Predictions of a model fitted to DFT for real and hypothetical materials (not simulated directly)

Crystal  Symmetry  Theory  Birefringence Δn at long wavelengths
YAgC2O6  C2/c  ML-r2SCAN shifted to the HSE06 gap  0.11